Estimated by a model fitted to DFT

c-BN, Sb on B's site next to interstitial C / ML-HSE06 (remark: shallow levels aren't counted) / +3/+2 level below the conduction band minimum: 5.51 eV
wurtzite GaN [P63mc], Li at a Ga site next to Zr substituting for Ga / ML-HSE06 / binding energy (positive if they attract) (Li_Ga(-1) + Zr_Ga(+1) → Li_Ga–Zr_Ga(0)): 0.74 eV
monoclinic HfO2 [P21/c], Ca_Hf-Fe_Hf complex / surrogate HSE06 (remark: shallow levels aren't counted) / ε(-2/-3) above the valence band maximum: 1.8 eV
wurtzite AlN [P63mc], first-neighbour pair formed by a single Si atom replacing Al and Li at an interstitial site / ML-predicted HSE06 / binding energy with pair and constituents neutral: 1.58 eV